These calculated values have been blurred a little, so none is exact.

With the approximate HSE functional, the binding energy of the complex for neutral pair from neutral constituents (positive means attraction) for a nearest-neighbor Mg<sub>Hf</sub>–Ta<sub>Hf</sub> pair in monoclinic ordered Hf<sub>0.5</sub>Zr<sub>0.5</sub>O<sub>2</sub> (Pc, No. 7, chemically ordered alloy) (remark: the host may rearrange around Mg_Hf(0)) works out to 3.9 eV.
Approximate r2SCAN+rVV10 predicts the unrelaxed work of adhesion for monolayer MoSSe (S side down) on Ti(10-10) (remark: the sheet didn't stay whole) to be about 4.04 J/m2.
Here the 3D migration barrier for O migration by the interstitial mechanism in Si (Fd-3m, diamond-cubic, charge 0) (remark: At the highest saddle the closed shell isn't the lowest electronic state) is given by approximate HSE as 3.32 eV.
Note on R-3m Sb<sub>2</sub>Te<sub>3</sub>(0001) covered by P4<sub>2</sub>/ncm AuI(001): CBO (AuI relative to Sb<sub>2</sub>Te<sub>3</sub>) with approximate r2SCAN+rVV10 with HSE06 band edges is 1.04 eV.
For reference, the approximate HSE CBO (Si relative to Si<sub>0.75</sub>Ge<sub>0.25</sub>) for the interface of Si on Si0.75Ge0.25(001) (remark: the alloy is an ordered stand-in) is 0.0 eV.
Approximate r²SCAN | V<sub>Mo</sub>-mediated Ge<sub>Mo</sub> diffusion in bcc Mo (Im-3m, No. 229) | diffusion activation energy Q | 4.82 eV
Approximate r2SCAN+rVV10 with HSE06 band edges | BiBrTe on MoSi2N4 (remark: this method failed a lab check: barrier for holes) | VBO (MoSi<sub>2</sub>N<sub>4</sub> relative to BiBrTe) | about 0.10 eV
Using approximate r2SCAN+rVV10, we find that the interfacial work of separation for the Ag(111)–KBr(001) interface (remark: this method failed a lab check: a work of adhesion's change between two substrates) is 0.72 J/m2.
With exchange and correlation described by approximate HSE06 + spin-orbit coupling, the CBO (GaAs relative to GaAs<sub>0.8125</sub>P<sub>0.1875</sub>) for a GaAsP (P content 18.75%)/GaAs heterostructure, coherently strained to (001)-oriented GaAs is -0.1 eV.
Applied to V<sub>Al</sub>-mediated Ti<sub>Al</sub> diffusion in zinc-blende AlAs (F-43m, No. 216, 2- charge state), approximate HSE gives the highest TS energy among impurity hops as 0.7 eV.
Going by approximate HSE, the binding energy of the complex for neutral pair from neutral constituents (positive means attraction) for a nearest-neighbor Zn<sub>In</sub>–V<sub>O</sub> pair in cubic In<sub>2</sub>O<sub>3</sub> should be 3.26 eV.
